Mg2NiWO6 (P21/c)
functional: ML-r²SCAN+U shifted to the HSE06 gap
Abbe number: 20

La2Te4SO14 (P-1)
functional: ML-r²SCAN shifted to the HSE06 gap
Abbe number: 31

Li4Zr3V(PO4)4 (Pm)
functional: ML-r²SCAN+U shifted to the HSE06 gap
Abbe number: 16

Fr2TiCl4F2 (C2/m)
functional: ML-r²SCAN+rVV10 shifted to the HSE06 gap
Abbe number: 19

LiAl(IO3)4 (P-1)
functional: ML-r²SCAN+rVV10 shifted to the HSE06 gap
Abbe number: 28

Ca2(WO4)3 (C2/c)
functional: ML-r²SCAN+U shifted to the HSE06 gap
Abbe number: 34

C2H8F4O4Cr2 (P-1)
functional: ML-r²SCAN+rVV10 shifted to the HSE06 gap
Abbe number: 45

Cu6Mg4TaAsO12 (C2/m)
functional: ML-r²SCAN shifted to the HSE06 gap
Abbe number: 11

Na2MnSnCl6 (R3)
functional: ML-r²SCAN+U+rVV10 shifted to the HSE06 gap
Abbe number: 20

SiAs2O5 (Cmc21)
functional: ML-r²SCAN+U shifted to the HSE06 gap
Abbe number: 38

CaZrSi2O7 (C2)
functional: ML-r²SCAN shifted to the HSE06 gap
Abbe number: 55

BGGS (P1)
functional: ML-r²SCAN shifted to the HSE06 gap
Abbe number: 18

InUBr5 (C2/c)
functional: ML-r²SCAN+U shifted to the HSE06 gap
Abbe number: 15

CsK2MoO5 (Immm)
functional: ML-r²SCAN shifted to the HSE06 gap
Abbe number: 19

BiGaO3 (P2/c)
functional: ML-r²SCAN shifted to the HSE06 gap + spin-orbit coupling
Abbe number: 17

CaGd2O4 (Fd-3m)
functional: ML-r²SCAN shifted to the HSE06 gap
Abbe number: 40

Na2Nb4O11 (Cc)
functional: ML-r²SCAN shifted to the HSE06 gap
Abbe number: 21

LiH2SeI (P21)
functional: ML-r²SCAN shifted to the HSE06 gap + spin-orbit coupling
Abbe number: 22

BeP2H4O4 (P41212)
functional: ML-r²SCAN shifted to the HSE06 gap
Abbe number: 64

K2CdBr3F (Immm)
functional: ML-r²SCAN+rVV10 shifted to the HSE06 gap
Abbe number: 32

Rb2PdF6 (P-3m1)
functional: ML-r²SCAN shifted to the HSE06 gap
Abbe number: 37

ZnSc2S4 (I-42m)
functional: ML-r²SCAN shifted to the HSE06 gap
Abbe number: 10

Cs2Al2O(OH)6 (Aea2)
functional: ML-r²SCAN shifted to the HSE06 gap
Abbe number: 67

Gd3NbO7 (Cmcm)
functional: ML-r²SCAN shifted to the HSE06 gap
Abbe number: 30

C11H11FNO5Re (Pc)
functional: ML-r²SCAN+rVV10 shifted to the HSE06 gap
Abbe number: 21

C18H14OS2 (P-1)
functional: ML-r²SCAN+rVV10 shifted to the HSE06 gap
Abbe number: 11

BiHClF (R-3m)
functional: ML-r²SCAN+rVV10 shifted to the HSE06 gap
Abbe number: 21

SrMnF4 (Cmcm)
functional: ML-r²SCAN+U shifted to the HSE06 gap
Abbe number: 79

SrZr(BO3)2 (R-3)
functional: ML-r²SCAN shifted to the HSE06 gap
Abbe number: 52

As14H17NO5 (P21)
functional: ML-r²SCAN+rVV10 shifted to the HSE06 gap
Abbe number: 12

Mg2Al2Zn2Se7 (Cc)
functional: ML-r²SCAN+rVV10 shifted to the HSE06 gap
Abbe number: 16

C8H20AlNO (P-1)
functional: ML-r²SCAN+rVV10 shifted to the HSE06 gap
Abbe number: 59